Estimated by a model fitted to DFT

Compound & Method & Remark & Work per unit area to separate the interface into two free surfaces [J/m²] \\
\hline
P$\bar{3}$m1 Co$_{2}$AlSi$_{2}$ (0001)/C2/c PrNbO$_{4}$ (22$\bar{1}$) & ML-r2SCAN+rVV10 & this method failed a lab check: work of separation & 1.42 \\
I4$_{1}$md NbP (001)/Pm$\bar{3}$m Sr$_{3}$BiN (100) & ML-r2SCAN+rVV10 & this method failed a lab check: work of separation & 1.71 \\
P4/nmm CaHI (001)/Fddd SrN$_{6}$ (011) & ML-r2SCAN+rVV10 & - & 0.2 \\
F$\bar{4}$3m BeS (100)/R$\bar{3}$c AlF$_{3}$ (01$\bar{1}$2) & ML-r2SCAN+rVV10 & - & 1.46 \\
Pm$\bar{3}$m CoGa (110)/P6$_{3}$/mcm Zr$_{5}$Al$_{3}$C (10$\bar{1}$0) & ML-r2SCAN+rVV10 & - & 3.49 \\
F$\bar{4}$3m CdTe (100)/Fm$\bar{3}$m CrN (100) & ML-r2SCAN+rVV10 & - & 0.67 \\
P4/mmm MnPt (101)/P6$_{3}$/mmc Nb$_{2}$GaC (0001) & ML-r2SCAN+rVV10 & - & 4.51 \\
Pm$\bar{3}$m LuMg (110)/I4/mcm Nb$_{5}$Si$_{3}$ (100) & ML-r2SCAN+rVV10 & - & 2.9 \\
Cmcm SrSn (010)/P$\bar{3}$m1 Ta$_{2}$C (10$\bar{1}$0) & ML-r2SCAN+rVV10 & - & 2.23 \\
Im$\bar{3}$m Ta (100)/P6$_{3}$/mmc Be (0001) & ML-r2SCAN+rVV10 & - & 3.66 \\
P$\bar{3}$1m Ta$_{2}$N (10$\bar{1}$0)/R$\bar{3}$ ZnSnF$_{6}$ (01$\bar{1}$2) & ML-r2SCAN+rVV10 & this method failed a lab check: work of separation & 3.15 \\
P$\bar{3}$1m Ta$_{2}$N (11$\bar{2}$$\bar{1}$)/Fm$\bar{3}$m PbF$_{2}$ (110) & ML-r2SCAN+rVV10 & this method failed a lab check: work of separation & 1.45 \\
P4/mmm FeNi(100) on Pm-3m SrHg(100) & ML-r2SCAN+rVV10 & - & 2.42 \\
P-6m2 WC(11-20) on R-3c NaNO3(0001) & ML-r2SCAN+rVV10 & this method failed a lab check: work of separation & 2.98 \\
Pm$\bar{3}$m HfIr$_{3}$ (100)/C2/m Nb$_{2}$Se (001) & ML-r2SCAN+rVV10 & - & 2.87 \\
Fm$\bar{3}$m VH$_{2}$ (111)/Fm$\bar{3}$m Fe$_{3}$Si (111) & ML-r2SCAN+rVV10 & - & 3.15 \\